# Estimates from a network trained on simulations for possibly hypothetical materials (not first-principles results)

crystal & space group & theory & root-mean-square Fermi velocity [×10⁵ m/s] \\
\hline
CaSc$_{4}$Pd$_{5}$ & P4/mmm, no. 123 & ML-DFT (r2SCAN) & 5.95 \\
ZnNi$_{2}$As & Pnma, no. 62 & ML-DFT (r2SCAN) & 3.76 \\
Hf$_{2}$ZrTaMn$_{28}$ & P-31m, no. 162 & ML-DFT (r2SCAN) & 1.18 \\
Ag3SiTe4 & I-42m & ML-DFT (r2SCAN) & 2.98 \\
SrLa$_{2}$Pt$_{2}$Al$_{7}$ & R-3m, no. 166 & ML-DFT (r2SCAN) & 5.02 \\
MnLa$_{3}$ & P4/mmm, no. 123 & ML-DFT (r2SCAN) & 3.12 \\
RhPd8Ni2 & C2/m & ML-DFT (r2SCAN) & 3.52 \\
CaAu2Sn2 & P21/m & ML-r2SCAN+rVV10 & 7.75 \\
NiPt$_{6}$As & C2/m, no. 12 & ML-DFT (r2SCAN) & 3.00 \\
BaBi2LiS4 & Cmcm & ML-r2SCAN+rVV10 & 6.73 \\
BaAu$_{2}$BiSb & P4/nmm, no. 129 & ML-r2SCAN+rVV10 & 7.59 \\
Sn$_{3}$Ge$_{4}$Si & R3m, no. 160 & ML-DFT (r2SCAN) & 3.92 \\
Hf$_{3}$Co$_{3}$SnSb$_{2}$ & Imm2, no. 44 & ML-DFT (r2SCAN) & 2.44 \\
YMgNiZn & F-43m, no. 216 & ML-DFT (r2SCAN) & 5.61 \\
Sr$_{5}$Au$_{2}$Ir & I4/mcm, no. 140 & ML-DFT (r2SCAN) & 3.21 \\
YbPb$_{2}$Sb$_{2}$ & P-3m1, no. 164 & ML-r2SCAN+rVV10 & 3.66 \\
Sr$_{2}$Ca$_{8}$AgAu$_{3}$ & P2$_{1}$/m, no. 11 & ML-DFT (r2SCAN) & 3.09 \\
Cu$_{2}$Nb$_{2}$Bi$_{2}$As & I4/mmm, no. 139 & ML-r2SCAN+rVV10 & 5.05 \\
Ba$_{2}$SnGe$_{2}$ & P4/mbm, no. 127 & ML-DFT (r2SCAN) & 4.85 \\
ScZr3Zn6 & P21/m & ML-DFT (r2SCAN) & 2.53 \\
LaMg11Ni & C2/m & ML-DFT (r2SCAN) & 4.93 \\
W$_{2}$RuB$_{6}$ & Cmcm, no. 63 & ML-DFT (r2SCAN) & 5.65 \\
Ca$_{3}$Rh$_{2}$As$_{4}$ & C2/m, no. 12 & ML-DFT (r2SCAN) & 3.76 \\
Al$_{15}$Bi$_{5}$Pt$_{8}$Au$_{4}$ & P4/m, no. 83 & ML-DFT (r2SCAN) & 6.59 \\
La$_{3}$Pt$_{3}$Ge & Pmm2, no. 25 & ML-DFT (r2SCAN) & 3.66 \\
Sc$_{8}$AlZn$_{3}$Pd$_{12}$ & I-4, no. 82 & ML-DFT (r2SCAN) & 4.54 \\
Sr6RhAg2Mn & P21/c & ML-DFT (r2SCAN) & 2.43 \\
Mg$_{5}$Ir$_{6}$Ga & Cmmm, no. 65 & ML-DFT (r2SCAN) & 8.6 \\
In$_{6}$Ag$_{2}$SnBiSe$_{3}$ & P4/nmm, no. 129 & ML-r2SCAN+rVV10 & 8.1 \\
FePtCu$_{2}$ & I-4m2, no. 119 & ML-DFT (r2SCAN) & 6.14 \\
Sc$_{2}$CoRh & P4/mmm, no. 123 & ML-DFT (r2SCAN) & 5.47 \\
In$_{6}$Cu$_{16}$Sn$_{2}$BiAu$_{2}$ & Cm, no. 8 & ML-DFT (r2SCAN) & 7.22 \\